Formula & Symmetry & Theory & E$_{surf}$ [J/m²] \\
\hline
(11-20) trigonal W$_{5}$Y surface & P-3m1, no. 164 & ML-r²SCAN+rVV10 & 2.87 \\